Estimates from a network trained on simulations for materials that may not exist (not simulated directly):

S$_{18}$H$_{18}$N$_2$O$_6$ [R3] by ML-r2SCAN+rVV10 shifted to the HSE06 gap => birefringence at 589 nm 0.108
Ca$_2$Ga$_4$Cu$_{12}$NiAg$_3$Mo$_3$ [Amm2] by ML-r2SCAN meta-GGA => elastic constant (C11) 190 GPa
Mn$_5$AgSn$_2$ [Cmmm] by ML-r2SCAN meta-GGA => cohesive energy 3.23 eV/atom
LaS(100) deposited on tetragonal NbN(101) by ML-r2SCAN+rVV10 => contact potential -2.58 eV
Zr$_9$Sc$_3$V$_8$Cu$_{12}$ [P$\bar{6}$2m] by ML-r2SCAN meta-GGA => absorption of a small sphere in water (400 to 700 nm) 14.8 μm²/μm³
Cu$_2$ScAlCr$_8$S$_{16}$ [P3$_1$21] by ML-HSE06 hybrid DFT => estimated least direct gap 1.60 eV
GeSi$_2$O$_6$ [C2/c], (100) surface plane by ML-r2SCAN meta-GGA => filled surface states above valence top 0.547 eV
Sr3Al8Sn3O20 [P-1] by ML-r2SCAN+U => hole density of states mass 7.4 m_e
Li$_4$MnTeO$_6$ [C2] by ML-r2SCAN+U shifted to the HSE06 gap => onset of direct absorption at 10 per μm 5.35 eV
Ca$_2$O$_2$In$_3$Ta [Cm] by ML-r2SCAN meta-GGA => elastic constant (C13) 38 GPa
Ni$_3$SbAs$_2$ [Cmcm] by ML-r2SCAN meta-GGA => elastic constant (C11) 202 GPa
CaLa$_2$PdO$_6$ [P2$_1$/c] by ML-HSE06 hybrid DFT => estimated least direct gap with spin-orbit coupling 3.63 eV
SrZnCuIr$_5$ [Imm2] by ML-r2SCAN meta-GGA => elastic constant (C11) 317 GPa
Y$_3$Cu$_7$Si$_2$ [Cmc2$_1$] by ML-r2SCAN meta-GGA => mean sound speed 3.05 km/s
Ba$_2$Pd$_{17}$ [R$\bar{3}$m] by ML-r2SCAN meta-GGA => states at Fermi level 1.26 per eV per atom
Sr$_2$Zn$_3$O$_5$ [Amm2] by ML-r2SCAN shifted to the HSE06 gap => direct absorption at 589 nm 0.0 per μm